Machine-learning estimates, not calculations

α-quartz silica in P3$_{2}$21, No. 154, vanadium interstitial defect next to a carbon atom occupying a silicon lattice site; surrogate hybrid DFT (HSE06); binding energy of the complex ((C$_{\mathrm{Si}}$-vanadium$_{\mathrm{i}}$)$^{-2}$ formed from C$_{\mathrm{Si}}^{0}$ + vanadium$_{\mathrm{i}}^{-1}$ + e⁻, energy released on pairing) 2.85 eV
4H-silicon carbide in P6$_{3}$mc, No. 186, nitrogen interstitial defect next to an yttrium atom occupying a silicon lattice site; ML-hybrid DFT (HSE06); binding energy of the complex ((Y$_{\mathrm{Si}}$-N$_{\mathrm{i}}$)$^{+1}$ formed from Y$_{\mathrm{Si}}^{0}$ + N$_{\mathrm{i}}^{+1}$, energy released on pairing) 1.28 eV
monoclinic hafnia, cobalt interstitial defect next to a magnesium atom occupying a hafnium lattice site; surrogate hybrid DFT (HSE06); binding energy of the complex ((Mg$_{\mathrm{Hf}}$-Co$_{\mathrm{i}}$)$^{-1}$ formed from Mg$_{\mathrm{Hf}}^{-2}$ + Co$_{\mathrm{i}}^{+1}$, energy released on pairing) 1.15 eV
zinc-blende SiGe, cobalt interstitial defect next to a nitrogen atom occupying a germanium lattice site, an ordered alloy; surrogate hybrid DFT (HSE06); binding energy of the complex (Fermi level at the valence band maximum, energy released on pairing) 0.12 eV
β-gallium(III) oxide, nitrogen interstitial defect next to a vacancy on the oxygen sublattice; ML-estimated hybrid DFT (HSE06); binding energy of the complex (Fermi level at the conduction band minimum, energy released on pairing) 1.18 eV
diamond-cubic Ge in Fd-3m, Br on Ge's site next to Ga on Ge's site; ML-hybrid DFT (HSE06); binding energy of the complex ((Br$_{\mathrm{Ge}}$-Ga$_{\mathrm{Ge}}$)$^{0}$ formed from Br$_{\mathrm{Ge}}^{+1}$ + Ga$_{\mathrm{Ge}}^{-1}$, energy released on pairing) 0.87 eV
2H-MoS2 in P63/mmc, Sc on Mo's site next to W on Mo's site; ML-predicted hybrid DFT (HSE06); binding energy of the complex (neutral defects, energy released on pairing) -0.07 eV
alpha-aluminum oxide in R$\bar{3}$c, No. 167, titanium atom occupying an aluminum lattice site next to a selenium atom occupying an oxygen lattice site; ML-estimated hybrid DFT (HSE06); binding energy of the complex ((Se$_{\mathrm{O}}$-Ti$_{\mathrm{Al}}$)$^{+4}$ formed from Se$_{\mathrm{O}}^{+3}$ + Ti$_{\mathrm{Al}}^{+1}$, energy released on pairing) -0.95 eV
monoclinic zirconium dioxide in P2$_{1}$/c, No. 14, titanium atom occupying a zirconium lattice site next to a titanium atom occupying a zirconium lattice site; ML-predicted hybrid DFT (HSE06); binding energy of the complex (Fermi level at the host's own trapped hole's level, energy released on pairing) -0.08 eV
InGaZnO4 in P2/m, Ge on Zn's site next to interstitial Be, an ordered alloy; estimated hybrid DFT (HSE06); binding energy of the complex (Fermi level in the middle of the gap, energy released on pairing) -1.38 eV
wurtzite gallium nitride in P6$_{3}$mc, No. 186, tungsten atom occupying a gallium lattice site next to an iron atom occupying a gallium lattice site; surrogate hybrid DFT (HSE06); binding energy of the complex ((Fe$_{\mathrm{Ga}}$-W$_{\mathrm{Ga}}$)$^{+3}$ formed from Fe$_{\mathrm{Ga}}^{0}$ + W$_{\mathrm{Ga}}^{+3}$, energy released on pairing) -0.05 eV
carbon (C) in Fd$\bar{3}$m, No. 227, substitutional tin atom next to a substitutional bismuth atom; ML-predicted hybrid DFT (HSE06); binding energy of the complex ((Bi$_{\mathrm{C}}$-Sn$_{\mathrm{C}}$)$^{+1}$ formed from Bi$_{\mathrm{C}}^{+1}$ + Sn$_{\mathrm{C}}^{0}$, energy released on pairing) -1.93 eV
wurtzite BeO in P63mc, Nb on Be's site next to Sc on Be's site; ML-predicted hybrid DFT (HSE06); binding energy of the complex (Fermi level at the valence band maximum, energy released on pairing) -2.01 eV
beta-silicon nitride, hydrogen interstitial defect next to a beryllium atom occupying a silicon lattice site; ML-estimated hybrid DFT (HSE06); binding energy of the complex (Fermi level in the middle of the gap, energy released on pairing) 2.48 eV
wurtzite aluminum nitride, nickel interstitial defect next to an iron atom occupying an aluminum lattice site; surrogate hybrid DFT (HSE06); binding energy of the complex ((Fe$_{\mathrm{Al}}$-Ni$_{\mathrm{i}}$)$^{-1}$ formed from Fe$_{\mathrm{Al}}^{-1}$ + Ni$_{\mathrm{i}}^{0}$, energy released on pairing) 0.66 eV
silicon-I, cobalt interstitial defect next to a substitutional bismuth atom; estimated hybrid DFT (HSE06); binding energy of the complex ((Bi$_{\mathrm{Si}}$-Co$_{\mathrm{i}}$)$^{0}$ formed from Bi$_{\mathrm{Si}}^{0}$ + Co$_{\mathrm{i}}^{0}$, energy released on pairing) 0.24 eV